beta-Ca3Al2N4, Li_Ca defect
functional: ML-hybrid DFT (HSE06)
remark: further charges may be stable
ε(0/1−) − Ev: 0.31 eV

Pb5Zr2Ti3O15 (Pmm2)
functional: ML-hybrid DFT (HSE06)
predicted band gap Eg: 3.33 eV

Bi15SbO8F32 (P1)
functional: ML-hybrid DFT (HSE06)
predicted band gap Eg: 5.13 eV

Sc15MoReCo8O7(21-34) surface (R3m)
functional: ML-DFT (PBEsol)
surface energy: 1.76 J m-2

CdZrN2(11-20) surface (P3m1)
functional: ML-RPBE
Ead of C using RPBE: 3.10 eV

amorphous Zr–Te–S (15 at.% Zr, 18 at.% Te and 67 at.% S)
functional: ML-r²SCAN+rVV10
remark: a learned potential made the glass
energy of formation from the elements: -0.42 eV/atom

SrLaAlS4 (P21/m)
functional: ML-DFT (r2SCAN)
lattice contribution to the thermal conductivity at 300 K (directional average, single isotope per element, r2SCAN + BTE): 1.07 W/m-K

amorphous AlNbTiOx (Al:Nb:Ti = 86:8:6)
functional: ML-r²SCAN with HSE06's shift
remark: a learned potential made the glass; this method failed a lab check
predicted optical band gap Eg from the Tauc plot: 4.35 eV

amorphous Si-Mg-O-N (cation ratio Si:Mg = 76:24, N/(N+O) = 0.35)
functional: ML-DFT (r2SCAN)
remark: a learned potential made the glass
form. energy: -2.19 eV/atom

Sc2HfZrAs4 (P2/m)
functional: ML-DFT (r2SCAN)
bulk modulus B: 110 GPa

amorphous Si0.64B0.22Al0.1Zr0.04Ox
functional: ML-DFT (r2SCAN)
remark: a learned potential made the glass
static dielectric constant: 4.19

Sr2DySbO6 (Fd-3m)
functional: ML-hybrid DFT (HSE06)
optical permittivity ε_opt: 3.53